Surrogate-model predictions

{"compound": "film of Ti2O3 (01-12) (R-3c) on Ni (110) (Fm-3m)", "method": "estimated r²SCAN+rVV10", "work of interfacial separation [J m-2]": 3.17}
{"compound": "film of Hf3AlN (010) (Cmcm) on SnTe (110) (Fm-3m)", "method": "estimated r²SCAN+rVV10", "remark": "this method failed a lab check: work of separation", "work of interfacial separation [J m-2]": 2.68}
{"compound": "film of HoHg (110) (Pm-3m) on SiO2 (10-10) (P3221)", "method": "estimated r²SCAN+rVV10", "remark": "this method failed a lab check: work of separation", "work of interfacial separation [J m-2]": 3.13}
{"compound": "film of VIr3 (111) (Pm-3m) on SiC2N4 (111) (Pn-3m)", "method": "estimated r²SCAN+rVV10", "remark": "this method failed a lab check: work of separation", "work of interfacial separation [J m-2]": 1.59}
{"compound": "film of SrMg (100) (Pm-3m) on Re (10-10) (P63/mmc)", "method": "estimated r²SCAN+rVV10", "work of interfacial separation [J m-2]": 2.73}
{"compound": "film of ZrRh3 (100) (Pm-3m) on LaAlO3 (01-12) (R-3c)", "method": "estimated r²SCAN+rVV10", "remark": "this method failed a lab check: work of separation", "work of interfacial separation [J m-2]": 1.83}
{"compound": "film of Mo2B (211) (I4/mcm) on C (110) (Fd-3m)", "method": "estimated r²SCAN+rVV10", "remark": "this method failed a lab check: work of separation", "work of interfacial separation [J m-2]": 5.22}
{"compound": "film of WN (10-10) (P-6m2) on TlCl (100) (Pm-3m)", "method": "estimated r²SCAN+rVV10", "remark": "this method failed a lab check: work of separation", "work of interfacial separation [J m-2]": 0.42}
{"compound": "film of BaZnOS (001) (Cmcm) on ZrMo2O8 (20-1) (C2/c)", "method": "estimated r²SCAN+rVV10", "work of interfacial separation [J m-2]": 0.82}
{"compound": "film of CoGe2 (110) (Cmce) on Cr (110) (Im-3m)", "method": "estimated r²SCAN+rVV10", "work of interfacial separation [J m-2]": 3.84}
{"compound": "R-3m PdCoO2(0001) on I-42d CuBS2(103)", "method": "estimated r²SCAN+rVV10", "remark": "this method failed a lab check: work of separation", "work of interfacial separation [J m-2]": 2.35}
{"compound": "film of InP (110) (F-43m) on CuBr (110) (F-43m)", "method": "estimated r²SCAN+rVV10", "work of interfacial separation [J m-2]": 1.06}
{"compound": "film of V3B4 (001) (Immm) on Ba2ZrO4 (001) (I4/mmm)", "method": "estimated r²SCAN+rVV10", "remark": "this method failed a lab check: work of separation", "work of interfacial separation [J m-2]": 1.61}
{"compound": "film of WN (10-10) (P-6m2) on NiGe (001) (Pnma)", "method": "estimated r²SCAN+rVV10", "work of interfacial separation [J m-2]": 1.3}
{"compound": "film of MgPd (100) (Pm-3m) on TiSe2 (0001) (P-3m1)", "method": "estimated r²SCAN+rVV10", "work of interfacial separation [J m-2]": 1.67}
{"compound": "film of YZn (100) (Pm-3m) on MgB2 (10-10) (P6/mmm)", "method": "estimated r²SCAN+rVV10", "work of interfacial separation [J m-2]": 4.61}